Rough figures, taken from calculations and perturbed at random

Formula; Space group; System; Functional; Remark; Result
zinc-blende InP; F-43m; As on In's site; approximate HSE06; -; (+2/+1) charge transition level above the VBM 0.12 eV
beta-Si3N4; -; B atom occupying a Si lattice site adjacent to a C atom occupying a N lattice site; approximate HSE06; -; pair binding energy for (B_Si-C_N)⁰ from B_Si⁻¹ + C_N⁺¹ (positive means attraction) 1.26 eV
Si; -; substitutional C dopant adjacent to a substitutional Pt dopant; approximate HSE06; -; pair binding energy for (C_Si-Pt_Si)⁻¹ from C_Si⁰ + Pt_Si⁻¹ (positive means attraction) 0.33 eV
monoclinic ordered Hf0.5Zr0.5O2; No. 7; La atom occupying a Hf lattice site adjacent to a La atom occupying a Zr lattice site, ordered alloy; approximate HSE06; -; pair binding energy for neutral pair from neutral constituents (positive means attraction) 0.93 eV
alpha-quartz GeO2; No. 152; Al atom occupying a Ge lattice site adjacent to a N atom occupying an O lattice site; approximate HSE06; -; pair binding energy for neutral pair from neutral constituents (positive means attraction) 1.28 eV
4H-SiC; -; Cl atom occupying a C lattice site adjacent to a vacant Si site; approximate HSE06; v_Si can rearrange into a lower defect; pair binding energy for (Cl_C-Va_Si)⁺¹ from Cl_C⁺² + Va_Si⁻¹ (positive means attraction) 5.52 eV
low quartz (SiO2); -; Ge atom occupying a Si lattice site adjacent to interstitial H; approximate HSE06; -; pair binding energy for (Ge_Si-H_i)⁺¹ from Ge_Si⁰ + H_i⁺¹ (positive means attraction) -0.04 eV
garnet Y3Al5O12; -; C hopping between interstitial positions, q = +4; approximate r²SCAN; -; migration barrier in all three dimensions 2.26 eV
HfSiO4; I41/amd; F on O's site next to F on O's site; approximate HSE06; "F_O–F_O(0) has rearranged away from the named sites; the host may rearrange around F_O–F_O(0); the host may rearrange around F_O–F_O(-2)"; (0/-2) charge transition level below the CBM 1.5 eV
rhombohedral LiTaO3; -; Si hopping between interstitial positions, q = +4; approximate r²SCAN; -; migration barrier in all three dimensions 2.58 eV
α-Al2O3; -; Y atom occupying an Al lattice site adjacent to a Zn atom occupying an Al lattice site; approximate HSE06; -; pair binding energy for (Y_Al-Zn_Al)⁰ from Y_Al⁰ + Zn_Al⁰ (positive means attraction) -0.26 eV
ferroelectric orthorhombic HfO2; -; Al atom occupying a Hf lattice site adjacent to a Zr atom occupying a Hf lattice site; approximate HSE06; -; (+1/0) charge transition level above the VBM 0.25 eV
monoclinic ZrO2; P21/c; vacancy of O next to a vacancy of O; approximate HSE06; -; pair binding energy for (Va_O-Va_O)⁺⁴ from Va_O⁺² + Va_O⁺² (positive means attraction) -0.55 eV
sinoite (Si2N2O); -; C atom occupying a N lattice site adjacent to antisite N on the O sublattice; approximate HSE06; -; (0/-1) charge transition level above the VBM 2.34 eV
TiO2; I41/amd; P migration by the interstitial mechanism, anatase, charge +5; approximate r²SCAN; -; migration barrier in all three dimensions 2.07 eV
cubic Sc2O3; No. 206; Al atom occupying a Sc lattice site adjacent to a vacant O site; approximate HSE06; -; pair binding energy for neutral pair from neutral constituents (positive means attraction) -0.2 eV
AlN; -; Ge atom occupying an Al lattice site adjacent to a S atom occupying a N lattice site; approximate HSE06; -; (0/-1) charge transition level above the VBM 5.18 eV
YOF; R-3m; Li migration by the interstitial mechanism, rhombohedral, charge +1; approximate r²SCAN; The lowest form's or the saddle's largest moves, in the smaller cell and then in HSE06, add up to over 0.8 Å, so HSE06's value is less sure; energy barrier for migration within the (0 0 1) plane 1.72 eV
C; Fd-3m; As on C's site next to Be on C's site; approximate HSE06; -; pair binding energy for (As_C-Be_C)⁺¹ from As_C⁺¹ + Be_C⁰ (positive means attraction) 2.89 eV
YF3; Pnma; Co migration by the interstitial mechanism, orthorhombic, charge 0, unpaired electrons: 1; approximate HSE06; -; migration barrier Em in the [0 1 0] direction 0.06 eV
2H-WSe2; -; Mo atom occupying a W lattice site adjacent to a N atom occupying a Se lattice site; approximate HSE06; -; pair binding energy for neutral pair from neutral constituents (positive means attraction) -0.39 eV
GaN; -; As atom occupying a N lattice site adjacent to a B atom occupying a Ga lattice site; approximate HSE06; -; pair binding energy for (As_N-B_Ga)⁺² from As_N⁺¹ + B_Ga⁺¹ (positive means attraction) 1.47 eV
h-BN; -; Al atom occupying a B lattice site adjacent to antisite B on the N sublattice; approximate HSE06; -; (-1/-2) charge transition level above the VBM 4.6 eV
cubic In2O3; -; Al atom occupying an In lattice site adjacent to a N atom occupying an O lattice site; approximate HSE06; -; pair binding energy for neutral pair from neutral constituents (positive means attraction) -0.47 eV
diamond-cubic Ge; Fd-3m; In on Ge's site next to Sb on Ge's site; approximate HSE06; -; pair binding energy for Fermi energy at mid-gap (positive means attraction) 0.35 eV
rhombohedral perovskite LaAlO3; -; N atom occupying an O lattice site adjacent to a vacant O site; approximate HSE06; -; (+1/0) charge transition level below the CBM 1.5 eV
β-Ga2O3; -; Ca atom occupying a Ga lattice site adjacent to a Hf atom occupying a Ga lattice site; approximate HSE06; -; (+1/0) charge transition level below the CBM 3.5 eV
hexagonal La2O3; P-3m1; Ge on La's site next to Y on La's site; approximate HSE06; the host may rearrange around Ge_La–Y_La(-3); pair binding energy for (Ge_La-Y_La)⁻³ from Ge_La⁻³ + Y_La⁰ (positive means attraction) -0.32 eV
zinc-blende GaAs; F-43m; N on As's site next to Sn on Ga's site; approximate HSE06; -; pair binding energy for neutral pair from neutral constituents (positive means attraction) -0.15 eV
2H-MoS2; -; Nb atom occupying a Mo lattice site adjacent to a P atom occupying a S lattice site; approximate HSE06; -; (0/-1) charge transition level above the VBM 0.14 eV
ZnTe; -; diffusion of Zn-site Cd via Zn vacancies, q = -2; approximate HSE06; -; migration barrier in all three dimensions 1.43 eV
rock-salt ZrN; -; diffusion of Zr-site Ni via Zr vacancies; approximate r²SCAN; -; migration barrier in all three dimensions 2.14 eV